Estimates for ideal, clean interfaces

estimated r2SCAN+rVV10 predicts that a cubic YPt$_{3}$(110)/antiperovskite Ti$_{3}$AlC(100) junction has a work of separation of 5.09 J/m².
estimated r2SCAN+rVV10 predicts that a C49 ZrSi$_{2}$(010)/cubic BN(110) junction (remark: this method failed a lab check: work of separation) has a work of separation of 2.16 J/m².
estimated r2SCAN+rVV10 predicts that an orthorhombic Y$_{4}$C$_{5}$(010)/hexagonal Tm(0001) junction has a work of separation of 3.01 J/m².
estimated r2SCAN+rVV10 gives a hexagonal NbAu$_{2}$(11$\bar{2}$0)/NaCl-type LiH(100) junction (remark: this method failed a lab check: work of separation) a work of separation of 1.15 J/m².
estimated r2SCAN+rVV10 gives FeSi-structured RhSi(001) with a TiN(001) overlayer (remark: this method has passed no lab check, and failed one on pairs that react) a work of separation of 1.78 J/m².
estimated r2SCAN+rVV10 predicts that a hexagonal NbSe$_{2}$(0001)/cubic PrH$_{2}$(111) junction has a work of separation of 1.48 J/m².
estimated r2SCAN+rVV10 predicts that a cubic RuAl(111)/tetragonal RbAlF$_{4}$(001) junction (remark: this method failed a lab check: work of separation) has a work of separation of 0.28 J/m².
estimated r2SCAN+rVV10 gives a cubic NbN(100)/rhombohedral Bi$_{4}$Se$_{3}$(0001) junction a work of separation of 0.83 J/m².
estimated r2SCAN+rVV10 gives a monoclinic BiSe$_{2}$(10$\bar{1}$)/trigonal SrZn$_{2}$P$_{2}$(0001) junction a work of separation of 0.72 J/m².
estimated r2SCAN+rVV10 predicts that a cubic YSe(100)/cubic Fe$_{4}$N(110) junction has a work of separation of 1.8 J/m².
estimated r2SCAN+rVV10 predicts that rock salt-structured ZrC(110) with a Ba(110) overlayer (remark: this method has passed no lab check, and failed one on pairs that react) has a work of separation of 2.04 J/m².
estimated r2SCAN+rVV10 predicts that a cubic LuS(100)/CsCl-type TiRe(111) junction has a work of separation of 2.9 J/m².
estimated r2SCAN+rVV10 predicts that a tetragonal ZnF$_{2}$(100)/orthorhombic Sb$_{2}$S$_{3}$(100) junction has a work of separation of 0.32 J/m².
estimated r2SCAN+rVV10 predicts that a cubic CaF$_{2}$(111)/InSe(0001) (P$\bar{6}$m2) junction has a work of separation of 0.31 J/m².
estimated r2SCAN+rVV10 gives Os(0001) on Li2CO3(001) (zabuyelite structure) (remark: this method failed a lab check: a work of adhesion's change between two substrates) a work of separation of 0.46 J/m².
estimated r2SCAN+rVV10 predicts that a marcasite-type NiSb$_{2}$(101)/B2 NdHg(111) junction has a work of separation of 2.06 J/m².